Surrogate-model predictions

Task: estimate the ML-predicted r²SCAN+rVV10 result for P42/mnm GeO2(110) on P4mm BaTiO3(110).
Answer: work of separation 0.99 J/m²

Q: What does ML-predicted r²SCAN+rVV10 give for the orthorhombic IrGe(011)/orthorhombic Rb2PtS2(001) interface (remark: this method failed a lab check: work of separation)?
A: The work of separation is 0.57 J/m².

Task: estimate the ML-predicted r²SCAN+rVV10 result for P63/mmc PtSn(10-10) on P-43m Cu3NbSe4(110) (remark: this method failed a lab check: work of separation).
Answer: work of separation 0.96 J/m²

Q: What does ML-predicted r²SCAN+rVV10 give for Pb(111) on ZrC(001) (rock salt structure) (remark: this method has passed no lab check, and failed one on pairs that react)?
A: The work of separation is 1.27 J/m².